Calculated results with some random noise added

zinc-blende InP, Cd_In-V_P complex by approximate HSE06 → binding energy when E_F lies at mid-gap 1.03 eV